A fitted model's guesses for known or invented materials (not simulated directly):

Crystal; Symmetry; Case; Method; Remark; Result
1L WSi2N4/Mo(111) interface; -; -; ML-r2SCAN+rVV10 with HSE06 band edges; this method failed a lab check; Schottky barrier height for electrons 0.26 eV
rhombohedral Ca1 N3 O6 Tl1; R3, rhombohedral; -; ML-r²SCAN; -; mh* 3.19 mₑ
Sr3Re/amorphous Al2O3 stack; -; -; ML-r²SCAN; a learned potential made the glass; W_sep (unrelaxed) 2.44 J/m²
orthorhombic potassium pentazolate (KN5); Pnma, orthorhombic; (120) surface; ML-r²SCAN; -; ionisation energy 5.86 eV
Cd0.8125Hg0.1875S/In0.5Ga0.5As0.5Sb0.5 heterojunction on GaSb(001); -; -; ML-HSE06 with spin–orbit coupling; this method failed a lab check; barrier height for holes going from Hg0.1875Cd0.8125S to In0.5Ga0.5As0.5Sb0.5 -1.33 eV
hexagonal nitrogen (N); P63/mmc, hexagonal; -; ML-r2SCAN+rVV10; -; average linear thermal expansion coefficient at 300 K 30.8 ×10⁻⁶ K⁻¹
orthorhombic Mg2 Sn4 Y1; Immm, orthorhombic; -; ML-r²SCAN; -; plasma frequency 4.83 eV
LaSi; Cmcm; -; ML-r²SCAN; -; average linear thermal expansion coefficient at 300 K 10.3 ×10⁻⁶ K⁻¹
CoAl on Ge(110); -; -; ML-r²SCAN; -; interfacial energy σ 1.31 J/m²
double perovskite strontium magnesium tungstate (001); I4/m, tetragonal; -; ML-r2SCAN+rVV10; -; ionisation energy 4.87 eV
a-Co56H44 (density 2.146 g/cm³); -; -; ML-r2SCAN+rVV10; a learned potential made the glass; E-modulus 165 GPa
Pm-3m TlCl(110) on Fm-3m CsF(100); -; -; ML-r2SCAN+rVV10 with HSE06 band edges; -; barrier height for holes going from TlCl to CsF 2.39 eV